Approximate values from a learned model for materials that may not exist

crystal & space group & system & functional & remark & result \\
\hline
monoclinic Na3Ga3Mo2O12 & Cm, #8 & - & ML-r2SCAN & - & shear modulus of elasticity 35.6 GPa \\
tin indium aluminum oxide glass (In/(Sn+In+Al) = 0.39, Al/(Sn+In+Al) = 0.13) & - & - & ML-r²SCAN+rVV10 & a learned potential made the glass & mass density (ρ) 6.38 g/cm^3 \\
tetragonal MnAl7 & I4/mcm, #140 & - & ML-r2SCAN & - & plasma frequency ω_p 3.40 eV \\
orthorhombic KCuNpS3 & Cmcm, #63 & copper-site cobalt, at the allowed chemical potentials that minimize its formation energy & ML-r²SCAN+rVV10 with HSE06 band edges & further charges may be stable & defect formation energy at mid-gap 0.34 eV \\